Rough figures, taken from calculations and perturbed at random

Formula	Symmetry	System	Method	Result
ZrHfO4	No. 7	F on the O site next to C on the O site, an ordered alloy	approximate DFT-HSE06	binding energy E_b (C_O′′ + F_O^{•} ⇌ (C_O-F_O)′, > 0 is attractive) -0.04 eV
θ-Al2O3	-	O vacancy next to Ga on the Al site	approximate DFT-HSE06	binding energy E_b (Ga_Al^{×} + V_O′ ⇌ (Ga_Al-V_O)′, > 0 is attractive) 1.41 eV
diamond cubic Si	No. 227	interstitial vanadium next to Au on a lattice site	approximate DFT-HSE06	binding energy E_b (Au_Si^{×} + vanadium_i^{••} ⇌ (Au_Si-vanadium_i)^{••}, > 0 is attractive) 1 eV